A fitted model's guesses for materials that may not exist:

Calculations on BiGaO3 (R3c) with ML-r²SCAN, of the electrons alone, at long wavelengths yield an index of refraction (n) of 2.36.
With ML-r²SCAN, we obtain for KLuW2O8 (C2/c) an index of refraction (n) of 2.02.
Calculations on MnVF6 (P-1) with ML-r²SCAN+U and HSE06 yield an index of refraction (n) of 1.615.
With ML-r²SCAN, we obtain for Sc2O(SO4) (C2/m) an index of refraction (n) of 1.89.
Calculations on Sc2GeO4(OH)2 (C2/c) with ML-HSE yield an index of refraction (n) of 1.80.
Calculations on BiCdO3 (R3) with ML-r²SCANh, of the electrons alone, at long wavelengths yield an index of refraction (n) of 2.33.
With ML-HSE, we obtain for Li6Si2O7 (P-421m) an index of refraction (n) of 1.578.
With ML-HSE, we obtain for Sr2LiLaO6 (P1) an index of refraction (n) of 1.81.
Calculations on AlGaS3 (Cc) with ML-r²SCAN and r²SCAN+rVV10 yield an index of refraction (n) of 2.23.
Calculations on Nd2CaIrO6 (P21/c) with ML-HSE yield an index of refraction (n) of 2.15.
With ML-HSE, we obtain for CaMn(SeO4)2 (R-3) an index of refraction (n) of 1.75.
Calculations on ZnIn2SnP4 (I-42m) with ML-r²SCAN yield an index of refraction (n) of 3.17.
With ML-HSE, we obtain for MnTi2O6 (P-1) an index of refraction (n) of 2.47.
Calculations on K3LaSi2O7 (P63/mmc) with ML-HSE yield an index of refraction (n) of 1.596.
Calculations on KMg2O3 (C2) with ML-HSE yield an index of refraction (n) of 1.616.
Calculations on Re2TeSe3F6 (C2/c) with ML-HSE yield an index of refraction (n) of 2.36.
Calculations on K2AgNbO4 (P21/m) with ML-HSE yield an index of refraction (n) of 1.76.
Calculations on SrFeF4 (P4/m) with ML-HSE yield an index of refraction (n) of 1.487.
Calculations on K2CaAs4O12 (I-4) with ML-HSE yield an index of refraction (n) of 1.624.
Calculations on Mg2GeSiAs4 (I-4) with ML-r²SCAN yield an index of refraction (n) of 3.05.
Calculations on Ba4MgSeS4 (C2/m) with ML-r²SCAN, of the electrons alone, at long wavelengths yield an index of refraction (n) of 2.17.
With ML-HSE, we obtain for NbCd4P7O24 (C2/m) an index of refraction (n) of 1.69.
Calculations on Cu4FeGe2O7 (P4/m) with ML-HSE06, on the structure from r²SCAN+U, of the electrons alone, at long wavelengths yield an index of refraction (n) of 2.11.
Calculations on Cs3PtH5 (P4/mbm) with ML-HSE yield an index of refraction (n) of 1.77.
Calculations on Mg3Si9O36C (R3m) with ML-r²SCAN, of the electrons alone, at long wavelengths yield an index of refraction (n) of 1.476.
Calculations on GaGeS3 (Pnma) with ML-r²SCAN and r²SCAN+rVV10 yield an index of refraction (n) of 2.56.
With ML-HSE, we obtain for NaMnZr2Cl11 (P4/mmm) an index of refraction (n) of 1.74.
Calculations on K2SmLuTe2Se2O16 (C2/m) with ML-HSE yield an index of refraction (n) of 1.73.
With ML-r²SCAN, we obtain for sodium acid fluoride (R-3m) an index of refraction (n) of 1.360.
With ML-r²SCAN, we obtain for Ba7MgNb16O48 (Fmm2) an index of refraction (n) of 2.17.
Calculations on Li2Mo12O25 (P1) with ML-HSE06, of the electrons alone, at long wavelengths yield an index of refraction (n) of 2.52.
Calculations on Cs6NbSb3 (P21/m) with ML-r²SCAN yield an index of refraction (n) of 2.68.